ML-r2SCAN gives calcium metavanadate in C2/m a hole mass of 4.0 m0.
ML-r2SCAN predicts that IrBaRa2O6 in R-3 has a hole mass of 3.7 m0.